Estimates, from a fitted model

Columns: ML-estimated ε_0; ML-estimated melting point [K]; ML-estimated high-frequency permittivity
Br4Cs2Ni: 5.4, 796, 2.86
SrCeGe2.94Si0.06O9: 10.1, 1578, 3.18
calcium ytterbium titanium oxide CaYbTi2O6: 49.2, 2179, 4.95
LiBe4BC3: 15.7, 1919, 8.2
Ba2Mg0.97Zn0.03WO6: 18.4, 2202, 4.13
calcium zinc oxide Ca3ZnO4: 12.9, 2250, 3.63
strontium calcium titanium oxide Sr1.84Ca0.16TiO4: 47.2, 2039, 4.43
Li2CuP4O12: 5.8, 1041, 2.52
K4BaSi3O9: 7.5, 1414, 2.49
Zn3SO6: 8.7, 1330, 2.94
Ba2InNbLa0.0342Ce0.0018O6.054: 30.2, 2270, 4.53
SmDyO3: 21.4, 2486, 4.11
manganese bismuth osmium oxide MnBi2OsO6: 35.1, 1327, 8.9
cesium gallium lead chloride Cs3GaPb3Cl12: 13.7, 737, 3.30
yttrium erbium vanadium oxide YErV2O8: 11.0, 2005, 3.99
RbBaInC3O9 (P21/c, no. 14): 7.7, 1251, 2.74
silver cobalt fluoride AgCoF4: 7.0, 844, 2.98
Ba3MgO4: 20.8, 1825, 3.66
strontium hafnium titanium selenide SrHf0.8Ti0.2Se3 (P4mm, no. 99): 48.1, 1555, 8.7
NiGe2O5: 9.4, 1751, 3.61
Sr0.8Ba0.2Co0.92Al0.16Si1.92O6: 8.3, 1666, 2.89
Pb0.2V0.8CO3: 12.0, 1242, 3.99
MnN2O5Zn: 7.2, 765, 3.16
Ba2La4VAuO12: 17.9, 1857, 4.25